Formula	Symmetry	Method	D(E_F) [per eV per atom]
orthorhombic La4BP2	Cmcm	ML-r²SCAN+rVV10	0.546
monoclinic Ga12Zn8La6Sr9Ba5	Cm	ML-DFT-r2SCAN	0.569
tetragonal Co-Pd-Be compound CoPdBe	I4mm	ML-DFT-r2SCAN	0.419
La3In14Ga9Sn2Ir4	R-3m	ML-DFT-r2SCAN	0.351